Estimates, from a fitted model

Columns: ML-estimated highest optical phonon frequency [cm^-1]; ML-estimated Debye characteristic temperature [K]; ML-estimated heat conductivity [W/(cm K)]; ML-estimated melting point [K]
Li3PCu2O6: 1065, 490, 0.0364, 1300
Ga0.95Fe0.05HO2: 2158, 567, 0.051, 1200
Ba3Ta2CuO9: 814, 366, 0.0254, 2200
YbTe3SbO10: 841, 302, 0.0189, 1200
Si0.77In0.23: 432, 349, 0.245, 930
rubidium perbromate: 903, 195, 0.0149, 560
NaSmSe2O8: 910, 348, 0.0213, 1100
Sr2Cu0.0282Fe0.4418Ni0.5Te0.94O6: 757, 410, 0.0271, 1700
CoFe1.2Cr0.8O4: 673, 539, 0.069, 1800
In9Ga5Sb8P6: 336, 257, 0.0365, 960
SmCo7O12: 692, 583, 0.070, 1700
Ba3Ta2Cd0.8Sr0.2O9 (space group P-3m1): 838, 355, 0.0189, 2100
TeS6O8: 1002, 230, 0.0184, 470
Na2Cu(SeO4)2: 942, 314, 0.0242, 850
K2ZrI6: 200, 116, 0.0058, 900
MgGa4O7: 800, 487, 0.086, 2000
YbF2: 325, 324, 0.0272, 1700
AsBiF8 (space group P21/m): 751, 213, 0.0089, 520
INO: 1515, 132, 0.0220, 320
CaMgF4: 503, 483, 0.0500, 1300
Tb2SnP2O10: 1095, 461, 0.0290, 1800
Nb4GaN8: 872, 558, 0.068, 2000
MnNiPH6NO5: 3057, 430, 0.0158, 800
DyBS3: 834, 317, 0.0180, 1400
MnPS1.05Se1.95: 561, 209, 0.060, 1100
Yb2Al2In: 251, 253, 0.202, 1300
Ge0.6Eu0.4Te: 161, 193, 0.0119, 1100
TiCdSb: 246, 235, 0.058, 1300
TiPbO4: 770, 433, 0.054, 1500
Sr2Fe0.78Mn0.22TeO6: 761, 436, 0.0306, 1700
Fe3Si2Te6: 471, 184, 0.0192, 960
Cs2KMnTe0.3C6N5.7: 2120, 194, 0.0138, 700